Approximate values from a learned model for real and hypothetical materials (not simulated directly)

TlCoZrS3 (space group P21/m), neutral Zr vacancy, Zr-rich by ML-r2SCAN → defect formation energy 5.82 eV
interface of Ba0.5Pb0.5ZrO3 with SrSnO3 (substrate: La0.5Bi0.5In0.5Y0.5O3(001)) by an ML model of a dielectric-dependent hybrid+SOC (remark: this method failed a lab check) → electron barrier from the first layer into the second -1.34 eV
interface of Al0.75Ga0.25As0.6875Sb0.3125 with AlAs0.25Sb0.75 (substrate: InP(001)) by ML-HSE06+SOC (remark: this method failed a lab check) → hole barrier from the first layer into the second -0.25 eV
interface between amorphous Hf0.6Ga0.4O1.8 and Si by ML-r2SCAN with hybrid band edges (remark: a learned potential made the glass; this method failed a lab check) → electron barrier 0.98 eV
Ba2ThS4 (space group No. 42), (102) face by ML-r2SCAN+rVV10 → surface energy 0.70 J/m²
ZrSe2 monolayer on an Ir(100) electrode by ML-r2SCAN+rVV10 with HSE06 band edges (remark: this method failed a lab check) → electron barrier 0.50 eV
VO2 (space group No. 14) by ML-r2SCAN+U, with PBEsol+U's ε∞ → static permittivity 53.5
Rh5In2 (space group No. 72), diffusion of interstitial Rh, path: the easiest by ML-r2SCAN on a learned potential's paths → migration barrier 0.55 eV
amorphous SiO2 with an AlY overlayer by ML-r2SCAN (remark: a learned potential made the glass; this method failed a lab check) → effective work function 3.28 eV
VScO3 (space group No. 194) by ML-r2SCAN+U → energy of formation -3.18 eV per atom
RuAs3O7 (space group No. 20), (001) face by ML-r2SCAN → adsorption energy of OOH by r2SCAN 3.93 eV
Cd2GeSe4 (space group I-4) by ML-r2SCAN+rVV10 (remark: without LO-TO splitting) → top optical phonon 276 cm⁻¹
amorphous Al64Fe36 oxide by ML-r2SCAN+rVV10 (remark: a learned potential made the glass) → Young's modulus 138 GPa
non-crystalline Te-Si-Pb (10 at.% Si and 8 at.% Pb, balance Te) by an ML model of a learned potential → density 5.48 g/cm³
amorphous Al41Si30La29 oxide by an ML model of a learned potential → density 3.88 g/cm³
a-Co-B-W (40 at.% B and 6 at.% W, balance Co) by ML-r2SCAN (remark: a learned potential made the glass) → formation energy -0.03 eV/atom
MoSi2N4 monolayer on a Cd(0001) electrode by ML-r2SCAN+rVV10 → unrelaxed work of separation 0.35 J/m²
amorphous SiO2/HfO2 with an oxide layer of 75% Ga and 25% Ti by ML-r2SCAN (remark: a learned potential made the glass; this method failed a lab check; the HfO2 is largely crystalline) → threshold shift 0.108 V
Si6P2Ir2C5O20 (space group No. 2) by ML-r2SCAN+rVV10 → shear modulus 20.6 GPa
interface of AlAs0.0625Sb0.9375 with In0.0625Al0.9375Sb (substrate: GaSb(001)) by ML-HSE06+SOC (remark: this method failed a lab check) → hole barrier from the first layer into the second -0.10 eV
K(110)/BaO-terminated cubic perovskite-structured BaSnO3(001) interface by ML-r2SCAN+rVV10 (remark: this method failed a lab check) → work of separation 0.42 J/m²
Cu(111)/rock salt-structured BaO(001) interface by ML-r2SCAN+rVV10 with HSE06 band edges → electron barrier 1.69 eV
GaTiSe3 (space group R3m) by ML-r2SCAN+rVV10 → estimated band gap 0.00 eV
Li7EuH18Ir3 (space group Cm), at 300 K by ML-r2SCAN → isotopically pure lattice thermal conductivity 2.18 W/(m K)
Ba2Mn2S5 (space group No. 123), (100) face by ML-r2SCAN → surface energy 0.46 J/m²
Sr3Ga3Si2VO14 (space group P321) by ML-r2SCAN → electronic permittivity 3.45
crystalline NbC on amorphous HfSiO4 by ML-r2SCAN (remark: a learned potential made the glass; this method failed a lab check) → effective work function 4.38 eV
Mg2GaTaN4 (space group P2/m) by ML-r2SCAN → bulk modulus 206 GPa
InGa7N8 (space group No. 8), substitutional S on the N site by ML-r2SCAN with HSE06 band edges (remark: further charges may be stable) → transition level above valence band (0/-1) 3.03 eV
Na2Y2PaS6 (space group No. 12), Y and Na on each other's sites, charge: 0 by ML-r2SCAN+rVV10 → energy to exchange two nearby atoms 0.51 eV
Ag2GeS3(100) (Cmc21) covered by PtSi(011) (Pnma) by ML-r2SCAN+rVV10 (remark: this method failed a lab check) → work of separation 0.90 J/m²
GaP/GaAs0.0625Sb0.9375 on InP(001) by ML-HSE06+SOC (remark: this method failed a lab check) → electron barrier from the first layer into the second 0.51 eV